Neural-network predictions (not first-principles results).

ML-r²SCAN+rVV10 with HSE06 band edges gives 1L-ZrS₂ supported on Cu(110) (remark: this method failed a lab check) an electron barrier of 0.35 eV. ML-r²SCAN+rVV10 with HSE06 band edges predicts that 1L-MoSi₂N₄ supported on Td-MoTe₂ (remark: this method failed a lab check) has an electron barrier of 1.03 eV. ML-r²SCAN+rVV10 with HSE06 band edges gives monolayer BiOI on VTe2 (remark: this method failed a lab check) an electron barrier of 0.05 eV. ML-r²SCAN+rVV10 with HSE06 band edges gives 1L-GaSe supported on ZrTe₂ (remark: this method failed a lab check) an electron barrier of 1.62 eV. ML-r²SCAN+rVV10 with HSE06 band edges predicts that 1L-ZrSe₂ supported on TiC(100) (remark: this method failed a lab check) has an electron barrier of 0.25 eV. ML-r²SCAN+rVV10 with HSE06 band edges gives 1L-PtS₂ supported on 1T-TaS₂ (remark: this method failed a lab check) an electron barrier of 0.96 eV. ML-r²SCAN+rVV10 with HSE06 band edges predicts that monolayer WSSe (Se side down) on TaN(110) (remark: this method failed a lab check) has an electron barrier of 0.63 eV. ML-r²SCAN+rVV10 with HSE06 band edges predicts that 1L-GaS supported on NiTe₂ (remark: this method failed a lab check) has an electron barrier of 0.98 eV.